Rough figures, taken from calculations and perturbed at random

Formula & Symmetry & System & Theory & Remark & Result \\
\hline
CdTe & - & O_i carrying total charge 0, zinc-blende & approximate r2SCAN & - & migration barrier (in all three dimensions) 0.92 eV \\
AlN & P63mc & O migration by the vacancy mechanism, wurtzite, on N's site, paired with a vacancy of N, charge +2 & approximate r2SCAN & The guest and the vacancy have formal charges of one sign, so they may repel, and be kept together only by the definition & rate-limiting migration barrier (within the (0 0 1) plane) 4.78 eV \\